Neural-network predictions for known or invented materials (not first-principles results)

[an ML model of a dielectric-dependent hybrid + spin-orbit coupling] β-(AlxGa1−x)2O3 (x = 0.75)/β-AlxIn1−xGaO3 (x = 0.75) heterostructure on a (−201) β-Al1.25In0.5Ga0.25O3 substrate (remark: this method failed a lab check): VBO (β-Al1.5Ga0.5O3 − β-Al0.75In0.25GaO3) = -0.39 eV
[an ML model of a dielectric-dependent hybrid + spin-orbit coupling] KTaO3/KTaxNb1−xO3 (x = 0.25) heterostructure on a (001) LaInO3 substrate (remark: this method failed a lab check): VBO (KTaO3 − KTa0.25Nb0.75O3) = -0.14 eV
[an ML model of a dielectric-dependent hybrid + spin-orbit coupling] BiAl0.5Sc0.5O3/CaSnO3 on Ba0.5Pb0.5TiO3(001) (remark: this method failed a lab check): VBO (BiAl0.5Sc0.5O3 − CaSnO3) = 1.46 eV
[an ML model of a dielectric-dependent hybrid + spin-orbit coupling] β-Al0.25In0.5Ga1.25O3/β-Al1.25In0.25Ga0.5O3 heterostructure on a (010) β-Al0.75In0.25GaO3 substrate (remark: this method failed a lab check): VBO (β-Al0.25In0.5Ga1.25O3 − β-Al1.25In0.25Ga0.5O3) = 0.30 eV
[an ML model of a dielectric-dependent hybrid + spin-orbit coupling] β-Ga2O3/β-Al1.25In0.5Ga0.25O3 heterostructure on a (010) β-Al1.5In0.25Ga0.25O3 substrate (remark: this method failed a lab check): VBO (β-Ga2O3 − β-Al1.25In0.5Ga0.25O3) = 0.10 eV
[an ML model of a dielectric-dependent hybrid + spin-orbit coupling] KTaxSb1−xO3 (x = 0.25)/YScO3 heterostructure on a (001) GdScO3 substrate (remark: this method failed a lab check): VBO (KTa0.25Sb0.75O3 − YScO3) = -0.63 eV
[an ML model of a dielectric-dependent hybrid + spin-orbit coupling] PbTiO3/Ba0.5Pb0.5Hf0.25Ti0.75O3 heterostructure on a (001) PbTiO3 substrate (remark: this method failed a lab check): VBO (PbTiO3 − Ba0.5Pb0.5Hf0.25Ti0.75O3) = 0.33 eV
[an ML model of a dielectric-dependent hybrid + spin-orbit coupling] Ca0.5Pb0.5Zr0.5Hf0.5O3/BaxCa1−xHfO3 (x = 0.5) heterostructure on a (001) SrTiO3 substrate (remark: this method failed a lab check): VBO (Ca0.5Pb0.5Zr0.5Hf0.5O3 − Ba0.5Ca0.5HfO3) = 1.58 eV
[an ML model of a dielectric-dependent hybrid + spin-orbit coupling] β-AlGaO3/β-(AlxIn1−x)2O3 (x = 0.75) heterostructure on a (001) β-Al0.25Ga1.75O3 substrate (remark: this method failed a lab check): VBO (β-AlGaO3 − β-Al1.5In0.5O3) = 0.11 eV
[an ML model of a dielectric-dependent hybrid + spin-orbit coupling] PbHfO3/BiGa0.5Lu0.5O3 on Y0.5Bi0.5ScO3(001) (remark: this method failed a lab check): VBO (PbHfO3 − BiGa0.5Lu0.5O3) = -0.07 eV
[an ML model of a dielectric-dependent hybrid + spin-orbit coupling] β-Al0.5In0.25Ga1.25O3/β-Al1.25In0.25Ga0.5O3 heterostructure on a (−201) β-Al0.25Ga1.75O3 substrate (remark: this method failed a lab check): VBO (β-Al0.5In0.25Ga1.25O3 − β-Al1.25In0.25Ga0.5O3) = 0.28 eV
[an ML model of a dielectric-dependent hybrid + spin-orbit coupling] KNbO3/KTaxNb1−xO3 (x = 0.5) heterostructure on a (001) NdGaO3 substrate (remark: this method failed a lab check): VBO (KNbO3 − KTa0.5Nb0.5O3) = 0.11 eV
[an ML model of a dielectric-dependent hybrid + spin-orbit coupling] SrxCa1−xSnO3 (x = 0.5)/CaSnO3 heterostructure on a (001) LaScO3 substrate (remark: this method failed a lab check): VBO (Sr0.5Ca0.5SnO3 − CaSnO3) = 0.02 eV
[an ML model of a dielectric-dependent hybrid + spin-orbit coupling] Ba0.5Ca0.5Hf0.25Sn0.75O3/KTaxNb1−xO3 (x = 0.5) heterostructure on a (001) SrTiO3 substrate (remark: this method failed a lab check): VBO (Ba0.5Ca0.5Hf0.25Sn0.75O3 − KTa0.5Nb0.5O3) = -0.39 eV
[an ML model of a dielectric-dependent hybrid + spin-orbit coupling] Sr0.5Pb0.5Hf0.75Sn0.25O3/BaZrxTi1−xO3 (x = 0.5) heterostructure on a (001) LaAl0.5Y0.5O3 substrate (remark: this method failed a lab check): VBO (Sr0.5Pb0.5Hf0.75Sn0.25O3 − BaZr0.5Ti0.5O3) = 0.82 eV
[an ML model of a dielectric-dependent hybrid + spin-orbit coupling] β-Ga2O3/β-Al1.25Ga0.75O3 on β-Ga2O3(001) (remark: this method failed a lab check): VBO (β-Ga2O3 − β-Al1.25Ga0.75O3) = 0.19 eV
[an ML model of a dielectric-dependent hybrid + spin-orbit coupling] La0.5Bi0.5Al0.25Sc0.75O3/LaScO3 heterostructure on a (001) SrTiO3 substrate (remark: this method failed a lab check): VBO (La0.5Bi0.5Al0.25Sc0.75O3 − LaScO3) = 0.83 eV
[an ML model of a dielectric-dependent hybrid + spin-orbit coupling] β-(AlxGa1−x)2O3 (x = 0.25)/β-(AlxIn1−x)2O3 (x = 0.75) heterostructure on a (−201) β-In0.25Ga1.75O3 substrate (remark: this method failed a lab check): VBO (β-Al0.5Ga1.5O3 − β-Al1.5In0.5O3) = 0.15 eV
[an ML model of a dielectric-dependent hybrid + spin-orbit coupling] BaTiO3/KTaxNb1−xO3 (x = 0.5) heterostructure on a (001) KNbO3 substrate (remark: this method failed a lab check): VBO (BaTiO3 − KTa0.5Nb0.5O3) = 0.28 eV
[an ML model of a dielectric-dependent hybrid + spin-orbit coupling] SrxCa1−xSnO3 (x = 0.5)/KTaO3 heterostructure on a (001) BaZrO3 substrate (remark: this method failed a lab check): VBO (Sr0.5Ca0.5SnO3 − KTaO3) = -0.57 eV
[an ML model of a dielectric-dependent hybrid + spin-orbit coupling] β-AlxIn1−xGaO3 (x = 0.75)/β-AlxIn1−xGaO3 (x = 0.5) heterostructure on a (010) β-Ga2O3 substrate (remark: this method failed a lab check): VBO (β-Al0.75In0.25GaO3 − β-Al0.5In0.5GaO3) = -0.20 eV
[an ML model of a dielectric-dependent hybrid + spin-orbit coupling] LaScO3/La0.5Bi0.5Al0.25Sc0.75O3 heterostructure on a (001) Sr0.5Ca0.5Zr0.75Ti0.25O3 substrate (remark: this method failed a lab check): VBO (LaScO3 − La0.5Bi0.5Al0.25Sc0.75O3) = -0.75 eV
[an ML model of a dielectric-dependent hybrid + spin-orbit coupling] LaAlO3/BiGaO3 heterostructure on a (001) GdScO3 substrate (remark: this method failed a lab check): VBO (LaAlO3 − BiGaO3) = -0.86 eV
[an ML model of a dielectric-dependent hybrid + spin-orbit coupling] NaxAg1−xNbO3 (x = 0.5)/NaTaO3 heterostructure on a (001) KNbO3 substrate (remark: this method failed a lab check): VBO (Na0.5Ag0.5NbO3 − NaTaO3) = 0.70 eV